Estimates for ideal, clean interfaces

Pm-3m CoAl(110) on P-6m2 WC(11-20) by ML-r2SCAN+rVV10 => separation work 4.1 J/m²
R-3m Ti5Al2C3(0001) on R-3m BaNiF6(11-20) by ML-r2SCAN+rVV10 (remark: this method failed a lab check: work of separation) => separation work 5.9 J/m²
cubic HoHg (110) deposited on orthorhombic Sr₂PdO₃ (001) by ML-r2SCAN+rVV10 (remark: this method failed a lab check: work of separation) => separation work 1.7 J/m²
hexagonal Co (0001) deposited on tetragonal BiOI (001) by ML-r2SCAN+rVV10 (remark: this method failed a lab check: work of separation) => separation work 0.6 J/m²